ML estimates for real and hypothetical materials.

At the ML-r2SCAN+rVV10 shifted to the HSE06 gap level, C$_6$H$_{15}$N$_3$O$_7$ in No. 4 shows a birefringence at 589 nm of 0.140.
At the ML-r2SCAN shifted to the HSE06 gap level, K$_2$Cu$_3$(P$_2$O$_7$)$_2$ in No. 8 shows a birefringence at 589 nm of 0.091.
According to ML-r2SCAN shifted to the HSE06 gap, Zn5Se4S in Immm has a birefringence at 589 nm of 0.0142.
According to ML-r2SCAN shifted to the HSE06 gap, MgGa$_4$As$_4$S in No. 160 has a birefringence at 589 nm of 0.074.
According to ML-r2SCAN shifted to the HSE06 gap, Rb$_2$Al$_2$Si$_3$O$_{10}$ in No. 43 has a birefringence at 589 nm of 0.0057.
At the ML-r2SCAN+rVV10 shifted to the HSE06 gap level, C$_{12}$H$_{24}$Y$_2$F$_8$GdNa$_5$O$_{21}$ in No. 155 shows a birefringence at 589 nm of 0.0218.
According to ML-r2SCAN+rVV10 shifted to the HSE06 gap, Hg6Te5Pb4O15 in P21 has a birefringence at 589 nm of 0.120.
At the ML-r2SCAN shifted to the HSE06 gap with spin–orbit coupling level, CaBi$_2$Se$_2$F$_4$ in No. 139 shows a birefringence at 589 nm of 1.31.
At the ML-r2SCAN shifted to the HSE06 gap level, lanthanum chloromolybdate in No. 12 shows a birefringence at 589 nm of 0.128.
At the ML-r2SCAN+U+rVV10 shifted to the HSE06 gap level, TcH$_2$Br$_6$ in No. 15 shows a birefringence at 589 nm of 0.29.
At the ML-r2SCAN shifted to the HSE06 gap level, strontium selenate in No. 63 shows a birefringence at 589 nm of 0.052.
According to ML-r2SCAN shifted to the HSE06 gap, Ni$_4$Hg$_2$N$_3$Cl$_3$ in No. 4 has a birefringence at 589 nm of 0.27.